Neural-network predictions for real and hypothetical materials

We ran ML-r2SCAN on a neutral oxygen vacancy defect in Sn3Nb7O20 (space group C2/c, #15) (O-rich) and found that its energy of formation is 4.8 eV. When a neutral barium vacancy defect in BaCo2O4 (space group Fd-3m, #227) (Ba-rich) is calculated with ML-r2SCAN+U, the energy of formation is 6.0 eV. We ran ML-r2SCAN on a neutral oxygen vacancy defect in La3CoScO6 (space group R-3c, #167) (O-rich) and found that its energy of formation is 6.1 eV. When a neutral arsenic vacancy defect in Th2CAs (space group Fd-3m, #227) (As-rich) is calculated with ML-r2SCAN, the energy of formation is 3.9 eV. We ran ML-r2SCAN on a neutral nitrogen vacancy defect in ZrTiZnN (space group P63mc, #186) (N-rich) and found that its energy of formation is 4.7 eV. We ran ML-r2SCAN on a neutral oxygen vacancy defect in Sr2Ge3O8 (space group C2/m, #12) (O-rich) and found that its energy of formation is 4.6 eV. We ran ML-r2SCAN on a neutral titanium vacancy defect in Ti4Pt10MgAu (space group P2/m, #10) (Ti-rich) and found that its energy of formation is 2.9 eV. When a neutral oxygen vacancy defect in Sr2STeO6 (space group C2/m, #12) (O-rich) is calculated with ML-r2SCAN, the energy of formation is 3.1 eV. When a neutral aluminum vacancy defect in PrAg8Al4 (space group I4/mmm, #139) (Al-rich) is calculated with ML-r2SCAN, the energy of formation is 1.4 eV. When a neutral palladium vacancy defect in Li3TiPd2 (space group Fd-3m, #227) (Pd-rich) is calculated with ML-r2SCAN, the energy of formation is 2.2 eV. We ran ML-r2SCAN on a neutral germanium vacancy defect in Ge2(CN2)N2 (space group Aea2, #41) (Ge-rich) and found that its energy of formation is 5.4 eV. We ran ML-r2SCAN on a neutral samarium vacancy defect in SmB2C2 (space group P4/mbm, #127) (Sm-rich) and found that its energy of formation is 3.5 eV. When a neutral oxygen vacancy defect in Mg5Ni3Ta4O18 (space group P3, #143) (O-rich) is calculated with ML-r2SCAN+U, the energy of formation is 6.1 eV. We ran ML-r2SCAN+rVV10 on a neutral Pt vacancy in TiPtSn (space group F-43m) (Pt-rich) and found that its energy of formation is 4.0 eV. We ran ML-r2SCAN on a neutral Y vacancy in LaYAgSn (space group F-43m) (Y-rich) and found that its energy of formation is 1.1 eV. We ran ML-r2SCAN+rVV10 on a neutral chlorine vacancy defect in Si10H12Cl2CuN4O2 (space group P-1, #2) (Cl-rich) and found that its energy of formation is 3.3 eV. We ran ML-r2SCAN on a neutral palladium vacancy defect in Y6Pd13Zn4 (space group Im-3m, #229) (Pd-rich) and found that its energy of formation is 1.6 eV. We ran ML-r2SCAN+rVV10 on a neutral Ag vacancy in Ag2MgGeTe3Se (space group Cm) (Ag-rich) and found that its energy of formation is 0.3 eV. We ran ML-r2SCAN on a neutral oxygen vacancy defect in Li4PdZrO6 (space group C2, #5) (O-rich) and found that its energy of formation is 2.6 eV. We ran ML-r2SCAN on a neutral Sc vacancy in LiScNiSn (space group F-43m) (Sc-rich) and found that its energy of formation is 2.2 eV. We ran ML-r2SCAN on a neutral oxygen vacancy defect in LaSiBO5 (space group P31, #144) (O-rich) and found that its energy of formation is 5.8 eV. We ran ML-r2SCAN on a neutral titanium vacancy defect in La4Ti3O12 (space group P-1, #2) (Ti-rich) and found that its energy of formation is 13.0 eV. When a neutral oxygen vacancy defect in Ca2ZnO3 (space group Amm2, #38) (O-rich) is calculated with ML-r2SCAN, the energy of formation is 4.8 eV. We ran ML-r2SCAN on a neutral Mg vacancy in Sm2MgAu3 (space group Cmcm) (Mg-rich) and found that its energy of formation is 1.5 eV. We ran ML-r2SCAN on a neutral lanthanum vacancy defect in LaRh3Ga2 (space group P6/mmm, #191) (La-rich) and found that its energy of formation is 4.3 eV. We ran ML-r2SCAN on a neutral oxygen vacancy defect in CuMg30GeO32 (space group P4/mmm, #123) (O-rich) and found that its energy of formation is 4.8 eV. We ran ML-r2SCAN on a neutral nitrogen vacancy defect in CaVN (space group Pmma, #51) (N-rich) and found that its energy of formation is 4.1 eV. When a neutral palladium vacancy defect in ScPd12Sn3 (space group P4/mmm, #123) (Pd-rich) is calculated with ML-r2SCAN, the energy of formation is 1.0 eV. We ran ML-LDA on a neutral palladium vacancy defect in FePd2 (space group Immm, #71) (Pd-rich) and found that its energy of formation is 1.7 eV. We ran ML-r2SCAN+rVV10 on a neutral Sn vacancy in K2HgSnS4 (space group C2) (Sn-rich) and found that its energy of formation is 3.1 eV. We ran ML-r2SCAN on a neutral thorium vacancy defect in Th2MoP (space group R3m, #160) (Th-rich) and found that its energy of formation is 2.9 eV. When a neutral Si vacancy in SiTi7N8 (space group Fm-3m) (Si-rich) is calculated with ML-r2SCAN, the energy of formation is -0.7 eV.